| crystal | method | remark | result |
|---|---|---|---|
| Si0.28125Ge0.71875/Si0.5Ge0.5 heterostructure (substrate: ZnS0.5Se0.5(110)) | ML-HSE06 + SOC | this method failed a lab check | band offset VBM(Si0.28125Ge0.71875) − VBM(Si0.5Ge0.5) 0.20 eV |
| GaP0.125Sb0.875/Hg0.3125Cd0.0625Mg0.625S0.3125Se0.6875 on InP(001) | ML-HSE06 + SOC | this method failed a lab check | band offset VBM(GaP0.125Sb0.875) − VBM(Hg0.3125Cd0.0625Mg0.625S0.3125Se0.6875) 1.81 eV |